Rough figures, taken from calculations and perturbed at random

Crystal  Space group  Case  Method  Remark  Result
alpha-Al2O3  R-3c, rhombohedral  Mg_Al–Cu_i center  approximate hybrid DFT (HSE06)  Mg_Al–Cu_i can rearrange into a lower defect  binding energy (positive if they attract) (between neutral defects) 8.14 eV
monoclinic HfO2  -  Ti_Hf–N_i center  approximate hybrid DFT (HSE06)  Ti_Hf–N_i can rearrange into a lower defect; N_i can rearrange into a lower defect  binding energy (positive if they attract) (Ti_Hf(0) + N_i(+2) → Ti_Hf–N_i(+2)) 0.46 eV
wurtzite GaN  P63mc  Mg on Ga's site next to interstitial Li  approximate hybrid DFT (HSE06)  -  binding energy (positive if they attract) (between neutral defects) 3.8 eV
rhombohedral perovskite LaAlO3  -  Vac_O–Vac_O center  approximate hybrid DFT (HSE06)  -  transition level above valence band (+2/+1) 3.35 eV
wurtzite AlN  -  Sc_Al–H_i center  approximate hybrid DFT (HSE06)  -  transition level above valence band (+1/-1) 3.35 eV
zircon-type ZrSiO4  -  diffusion of interstitial Ge, +4 charge state  approximate hybrid DFT (HSE06)  r2SCAN's barrier changed by +0.51 eV from the smaller supercell to the larger, so it may not be converged in the cell's size  migration barrier (along [0 0 1]) 1.25 eV
Si2N2O  Cmc21  C on N's site next to a vacancy of N  approximate hybrid DFT (HSE06)  C_N–v_N(+1) can rearrange into a lower defect; C_N–v_N can rearrange into a lower defect  transition level above valence band (+2/+1) 0.21 eV
zinc-blende CdTe  F-43m  Ag on Cd's site next to As on Te's site  approximate hybrid DFT (HSE06)  -  binding energy (positive if they attract) (Ag_Cd(0) + As_Te(-1) → Ag_Cd–As_Te(-1)) 0.22 eV
orthorhombic YF3  -  diffusion of interstitial Hf, +4 charge state  approximate DFT (r2SCAN)  The lowest form's or the saddle's largest moves, in the smaller cell and then in HSE06, add up to over 0.8 Å, so HSE06's value is less sure  migration barrier (along [0 1 0]) 1.33 eV
wurtzite ZnO  -  Sn_Zn–Sn_Zn center  approximate hybrid DFT (HSE06)  at or just beyond a band edge in HSE06  transition level below conduction band (+2/0) -0.64 eV
α-quartz SiO2  P3221, trigonal  Al_Si–Ga_Si center  approximate hybrid DFT (HSE06)  the host may rearrange around Al_Si–Ga_Si(+1)  binding energy (positive if they attract) (Al_Si(+1) + Ga_Si(0) → Al_Si–Ga_Si(+1)) 0.55 eV
InP  F-43m  Au migration by the interstitial mechanism, zinc-blende, charge +1  approximate hybrid DFT (HSE06)  -  migration barrier (in all three dimensions) 0.82 eV